Estimated by a model fitted to DFT

Cu2CdGeTe4 (001) grown on Ca4Al6O13 (100) by ML-estimated r²SCAN+rVV10 -> work of separation 0.5 J/m²